Calculated results with some random noise added

approximate HSE06 predicts that a complex of As at a N site and B on the Ga site in wurtzite GaN has a +1/0 ionization level above the VBM of 0.51 eV.